Machine-learning estimates, not calculations

| Formula | Symmetry | System | Method | Remark | Result |
|---|---|---|---|---|---|
| HfZrO4 | Pc | Ga_Hf-Ge_Zr pair, an ordered alloy | ML-HSE06 | - | reaction energy gain for Ga_Hf(-1) + Ge_Zr(0) → Ga_Hf–Ge_Zr(-1) 0.3 eV |
| 2H-WS2 | P63/mmc | Re_W substitutional defect and the Sn_W substitutional defect side by side | ML-estimated HSE06 | shallow levels aren't counted | ε(0/-1) − E_V 0.11 eV |
| monoclinic ZrO2 | - | first-neighbour pair formed by substitutional Ge on the Zr site and Cu on the Zr sublattice | ML-predicted HSE06 | shallow levels aren't counted | -2/-3 thermodynamic level (from VBM) 3.04 eV |
| alpha-quartz SiO2 | P3221 | single Cu interstitial next to the Re-on-Si substitution | ML-estimated HSE06 | shallow levels aren't counted | E(+3/+2) − E_VBM 1.12 eV |
| alpha-Al2O3 | R-3c | Mg on Al's site next to Te on O's site | estimated HSE06 | shallow levels aren't counted | distance of the +1/0 level below the conduction band 5.9 eV |
| cuprite Cu2O | - | complex of a Te atom occupying an O site and a C_i interstitial | estimated HSE06 | - | energy released by the reaction Te_O(0) + C_i(-2) → Te_O–C_i(-2) 0.4 eV |
| monoclinic HfO2 | - | single C atom replacing Hf and an extra H atom between lattice sites on neighbouring sites | ML-predicted HSE06 | shallow levels aren't counted | location of ε(+3/+2) above the valence band edge 0.23 eV |
| zinc-blende InP | - | substitutional As on the In sublattice paired with an extra, interstitial Cl atom | estimated HSE06 | shallow levels aren't counted | +1/-1 level relative to the VBM 1.06 eV |
| rutile SnO2 | - | tantalum atom occupying a tin site beside carbon on the oxygen site | ML-predicted HSE06 | - | binding energy (Fermi level at mid-gap) -0.79 eV |
| SiGe, ordered as zinc blende (the real alloy is random) | - | single Co interstitial adjacent to the Co interstitial | ML-HSE06 | - | pair binding energy at total charge +1 0.26 eV |
| wurtzite GaN | - | nearest-neighbour pair of C occupying one Ga site and the Ni interstitial | ML-predicted HSE06 | - | charge-conserving binding energy for C_Ga(+1) + Ni_i(+1) → C_Ga–Ni_i(+2) 0.75 eV |
| In0.5Ga0.5As, with In and Ga in alternate (001) planes (the real alloy is mostly random) | - | N on As's site next to Si on Ga's site | estimated HSE06 | - | binding energy at E_F = mid-gap -0.03 eV |
| MgO | Fm-3m | vacancy-mediated titanium diffusion, rock-salt, on Mg's site, paired with a vacancy of Mg, charge -2 | ML-HSE06 | - | activation energy for migration 2.53 eV |
| sphalerite (ZnS) | - | substitutional As on the S sublattice next to a N atom occupying a S site | surrogate HSE06 | shallow levels aren't counted | -1/-2 level relative to the VBM 1.42 eV |
| diamond cubic Si | Fd-3m | nearest-neighbour configuration of a single Be interstitial and one Au atom in place of a host Si atom | estimated HSE06 | - | pair binding energy (Au_Si(0) + Be_i(0) → Au_Si–Be_i(0)) 1.34 eV |
| zinc-blende GaP | F-43m | As on Ga's site next to interstitial vanadium (V, which isn't a vacancy) | surrogate DFT-HSE06 | - | pairing energy (> 0 is attractive) for n-type limit, EF = Ec 0.92 eV |
| NiSi | - | Al_Si bound to a nearest-neighbour Si vacancy, orthorhombic | ML-predicted r2SCAN | - | long-range migration barrier 1.7 eV |
| hexagonal La2O3 | P-3m1 | Se_O-Sr_La complex | ML-estimated HSE06 | - | binding energy of the complex formed via Se_O(+2) + Sr_La(-1) → Se_O–Sr_La(+1) 0.62 eV |
| BeO | - | O-site F with an adjacent O vacancy with charge +3, wurtzite | ML-predicted HSE06 | - | long-range migration barrier 1.95 eV |
| 2H-AlN | - | La atom occupying an Al site next to interstitial C | ML-HSE06 | shallow levels aren't counted | E_C − ε(-1/-2) 1.69 eV |
| β-Ga2O3 | - | In on Ga's site next to La on Ga's site | ML-HSE06 | - | equilibrium binding energy at mid-gap -0.01 eV |
| 4H-SiC | P63mc | substitutional Pt on the Si site immediately neighbouring one Cl atom in place of a host Si atom | estimated HSE06 | - | binding energy (Fermi level at the valence band's top) 0.02 eV |
| zinc-blende AlAs | - | single La atom replacing Al as a nearest neighbour of the H interstitial | ML-predicted HSE06 | - | binding energy (attraction positive) for La_Al(0) + H_i(-1) → La_Al–H_i(-1) 0.27 eV |
| CaF2 | Fm-3m | nearest-neighbour configuration of Mg at a site normally held by Ca and Hf occupying one Ca site | surrogate HSE06 | - | binding energy (positive if they attract) (Hf_Ca(-1) + Mg_Ca(-1) → Hf_Ca–Mg_Ca(-2)) 0.21 eV |
| Ge-I | - | Ta_Ge-Cu_i pair | ML-estimated HSE06 | - | binding energy (Fermi level at mid-gap) -0.12 eV |
| SnO | P4/nmm | K migration by the interstitial mechanism, tetragonal, charge +1 | ML-HSE06 | - | rate-limiting migration barrier 0.48 eV |
| rutile GeO2 | P42/mnm | aluminum in place of one germanium atom paired with an extra, interstitial potassium atom | ML-predicted HSE06 | shallow levels aren't counted | thermodynamic charge transition level (+1/0) from the valence band 0.02 eV |
| zircon, ZrSiO4 | - | Ba at a site normally held by Si and the Cu_Si substitutional defect on neighbouring sites | estimated HSE06 | - | fixed-charge binding energy for Ba_Si(-1) + Cu_Si(-2) → Ba_Si–Cu_Si(-3) 0.21 eV |
| cubic Sc2O3 | Ia-3 | Ti on Sc's site next to interstitial H | estimated HSE06 | - | charge-conserving binding energy for Ti_Sc(+1) + H_i(+1) → Ti_Sc–H_i(+2) -0.1 eV |
| β-Si3N4 | - | Lu_Si-Na_Si pair | ML-predicted HSE06 | - | neutral-state association energy 1.25 eV |
| zinc-blende GaSb | - | cobalt atom at an interstitial site paired with an extra, interstitial gallium atom | surrogate HSE06 | shallow levels aren't counted | +2/0 thermodynamic level (from VBM) 0.65 eV |
| cubic Y2O3 | Ia-3 | Te_O substitutional defect directly beside S at a site normally held by O | ML-HSE06 | shallow levels aren't counted | transition level above valence band (+6/+4) 0.39 eV |